Output of a DFT surrogate (not calculations).

We ran ML-r2SCAN on amorphous Ti/Al-doped HfO2 (14 cation % Ti and 4 cation % Al) (remark: a learned potential made the glass) and found that its static relative permittivity ε_r is 19.9.